According to ML-r2SCAN meta-GGA, the (0001) surface of Mg2Pt3In (space group P-3m1) has a surface energy of 1.24 J/m2. According to ML-HSE06 hybrid DFT, Cu incorporated on the Mg sublattice in magnesium metasilicate (space group #15) (remark: further charges may be stable) has a transition level above valence band (0/-1) of 4.25 eV.